## Na2FeHfTe4 (space group P2/m)
ML-r²SCAN+rVV10 results
E_form: -0.80 eV per atom